Estimates for ideal, clean interfaces

| Compound | Theory | Remark | Ideal work of separation (W_sep) [J m⁻²] |
|---|---|---|---|
| Cmcm Al2TiO5(010) on Fm-3m K2SnCl6(110) | ML-r²SCAN+rVV10 | - | 0.57 |
| Cd(10-11) (P6_3/mmc) covered by Ni5Ge3(110) (C2) | ML-r²SCAN+rVV10 | - | 2.22 |
| NdGa2(10-11) (P6/mmm) covered by ScB2(10-11) (P6/mmm) | ML-r²SCAN+rVV10 | - | 2.36 |
| P4/mmm Ba2Nb5O9(001) on Pm-3m ScAl3(111) | ML-r²SCAN+rVV10 | - | 1.43 |
| PbSe(111) (Fm-3m) covered by ZnTiO3(0001) (R-3) | ML-r²SCAN+rVV10 | - | 0.62 |
| FeNi3(100) (Pm-3m) covered by Sr3SnO(100) (Pm-3m) | ML-r²SCAN+rVV10 | - | 2.55 |
| Sc2C(0001) (P-3m1) covered by TaNi2(110) (I4/mmm) | ML-r²SCAN+rVV10 | - | 3.49 |
| Im-3m Nb(100) on I-4 Cu2ZnSnS4(100) | ML-r²SCAN+rVV10 | this method failed a lab check: work of separation | 3.52 |
| Ca2PI(10-14) (R-3m) covered by In(101) (I4/mmm) | ML-r²SCAN+rVV10 | this method failed a lab check: work of separation | 0.69 |
| I4/mmm Na4OI2(001) on F-43m GaSb(110) | ML-r²SCAN+rVV10 | - | 0.18 |
| NaLuS2(0001) (R-3m) covered by CaIn2P2(0001) (P6_3/mmc) | ML-r²SCAN+rVV10 | - | 0.47 |
| Nb4AlC3(0001) (P6_3/mmc) covered by CoSi(100) (P2_13) | ML-r²SCAN+rVV10 | - | 4.39 |
| ScPO4(110) (I4_1/amd) covered by Co2FeAl(100) (Fm-3m) | ML-r²SCAN+rVV10 | this method failed a lab check: work of separation | 1.12 |
| PdGe(011) (Pnma) covered by NiAs(10-11) (P6_3/mmc) | ML-r²SCAN+rVV10 | - | 2.02 |
| SnO(001) (P4/nmm) covered by ScPd3(100) (Pm-3m) | ML-r²SCAN+rVV10 | this method failed a lab check: work of separation | 2.07 |
| Dy2O3(110) (Ia-3) covered by Er(10-10) (P6_3/mmc) | ML-r²SCAN+rVV10 | this method failed a lab check: work of separation | 2.41 |
| Fm-3m Co2MnGe(110) on Pnma Ir2Si(100) | ML-r²SCAN+rVV10 | - | 4.04 |
| P63/mcm Y5Ge3(10-10) on Fm-3m Al(111) | ML-r²SCAN+rVV10 | - | 2.23 |
| R-3m PtTe(0001) on Im-3m K(110) | ML-r²SCAN+rVV10 | - | 0.96 |
| Mo(110) (Im-3m) covered by RuO2(101) (P4_2/mnm) | ML-r²SCAN+rVV10 | - | 4.48 |
| P63/mmc Ti3AlC2(0001) on Cmmm Nb5B6(010) | ML-r²SCAN+rVV10 | - | 3.81 |
| AlSb(100) (F-43m) covered by BaAgP(10-10) (P6_3/mmc) | ML-r²SCAN+rVV10 | - | 1.34 |
| YSi2(10-11) (P6/mmm) covered by Co2MnSi(110) (Fm-3m) | ML-r²SCAN+rVV10 | - | 2.97 |
| Fm-3m ZrN(100) on Fm-3m LaTe(100) | ML-r²SCAN+rVV10 | - | 1 |